Estimates for ideal, clean interfaces

Pm-3m MgPd(110) on Fm-3m K2Se(110) | ML-estimated r²SCAN+rVV10 (remark: this method failed a lab check: work of separation) | work of separation W_sep 0.74 J/m2
HoAs(100) on top of Ir2P(111) | ML-estimated r²SCAN+rVV10 | work of separation W_sep 2.34 J/m2
Fm-3m ThN(111) on C2/m Hf2Te(001) | ML-estimated r²SCAN+rVV10 | work of separation W_sep 1.97 J/m2
P-4m2 AlInP2(100) [zincblende (110)] on I4/mmm Tb2O2Te(103) | ML-estimated r²SCAN+rVV10 | work of separation W_sep 1.01 J/m2